These calculated values have been blurred a little, so none is exact

Within approximate r2SCAN, interstitial Sb (Sb<sub>i</sub>) diffusion in zincblende BN in No. 216 (q=+3) (remark: r2SCAN's barrier changed by -0.38 eV from the smaller supercell to the larger, so it may not be converged in the cell's size) is found to have a 3D migration barrier of 6.68 eV.

The Be<sub>Si</sub>-Mg<sub>Si</sub> complex in 4H-SiC in No. 186 was studied in approximate HSE06, where its ε(1-/2-) − E<sub>v</sub> equals 1.24 eV.

C on O's site next to interstitial Na in α-quartz SiO2 in P3221 was studied in approximate HSE06 (remark: C_O–Na_i(+3) may not be converged; the host may rearrange around C_O–Na_i(+3)), where its E<sub>b</sub> (energy cost of separating the pair) for Fermi level at the valence band maximum equals -1.52 eV.

Within approximate HSE06, In on Ga's site next to a vacancy of Ga in β-Ga2O3 in C2/m (remark: In_Ga–v_Ga can rearrange into a lower defect; v_Ga can rearrange into a lower defect) is found to have an E<sub>b</sub> (energy cost of separating the pair) for neutral defects of 0.5 eV.

Within approximate HSE06, the S<sub>N</sub>-V<sub>N</sub> complex in GaN is found to have an E<sub>c</sub> − ε(2+/1+) of 0.71 eV.

Within approximate HSE06, Ba on Hf's site next to Ta on Hf's site in monoclinic HfO2 in P21/c is found to have an E<sub>b</sub> (energy cost of separating the pair) for Ba<sub>Hf</sub><sup>2-</sup> + Ta<sub>Hf</sub><sup>1-</sup> -> (Ba<sub>Hf</sub>–Ta<sub>Hf</sub>)<sup>3-</sup> of -0.23 eV.

The N<sub>O</sub>-Ta<sub>Zr</sub> complex in m-ZrO<sub>2</sub> was studied in approximate HSE06 (remark: N_O–Ta_Zr(+8) may not be converged), where its E<sub>b</sub> (energy cost of separating the pair) for N<sub>O</sub><sup>5+</sup> + Ta<sub>Zr</sub><sup>1+</sup> + 2 h⁺ -> (N<sub>O</sub>–Ta<sub>Zr</sub>)<sup>8+</sup> equals -0.46 eV.

Within approximate HSE06, the Ga<sub>Al</sub>-Sc<sub>Al</sub> complex in AlN is found to have an E<sub>b</sub> (energy cost of separating the pair) for neutral defects of 0.05 eV.

Within approximate HSE06, the V<sub>O</sub>-V<sub>O</sub> complex in cubic Y<sub>2</sub>O<sub>3</sub> is found to have an E<sub>b</sub> (energy cost of separating the pair) for V<sub>O</sub><sup>1+</sup> + V<sub>O</sub><sup>1+</sup> -> (V<sub>O</sub>–V<sub>O</sub>)<sup>2+</sup> of 0.15 eV.

Si migration by the interstitial mechanism in TiO2 in P42/mnm (rutile, charge +4) was studied in approximate r2SCAN, where its migration energy barrier along the [0 0 1] direction equals 0.3 eV.

Within approximate HSE06, the Zr<sub>In</sub>-V<sub>O</sub> complex in c-In<sub>2</sub>O<sub>3</sub> is found to have an E<sub>b</sub> (energy cost of separating the pair) for Fermi level at the host's own trapped hole's level of -1.12 eV.

The N<sub>O</sub>-N<sub>O</sub> complex in HfZrO<sub>4</sub> in No. 7 (ordered alloy phase) was studied in approximate HSE06, where its E<sub>b</sub> (energy cost of separating the pair) for neutral defects equals 1.75 eV.